V (110) coating on InTaO₄ (−111) (wolframite structure) by ML-r2SCAN+rVV10 (remark: this method failed a lab check) → contact angle 87 degrees
Ir (111) coating on LiCl (110) (rock salt structure) by ML-r2SCAN+rVV10 (remark: this method failed a lab check) → contact angle 142 degrees
CuAu (101) coating on ThO₂ (111) (fluorite structure) by ML-r2SCAN+rVV10 (remark: this method failed a lab check) → contact angle 112 degrees
Ce(111) on NaTaO3(010) (orthorhombic perovskite structure) by ML-r2SCAN+rVV10 (remark: this method failed a lab check) → contact angle 98 degrees
Cu₃Au (111) coating on N-terminated Ta₂N (−12−11) (ε-Fe2N structure) by ML-r2SCAN+rVV10 (remark: this method failed a lab check) → contact angle 45 degrees
Cu (001) coating on Mo₂C (110) (ζ-Fe2N structure) by ML-r2SCAN+rVV10 (remark: this method failed a lab check) → contact angle 43 degrees
Rh (111) coating on Al-terminated Ti₂AlN (0001) (211 MAX structure) by ML-r2SCAN+rVV10 (remark: this method failed a lab check) → contact angle 27 degrees
In (101) coating on PtSi (210) (MnP structure) by ML-r2SCAN+rVV10 (remark: this method failed a lab check) → contact angle 0 degrees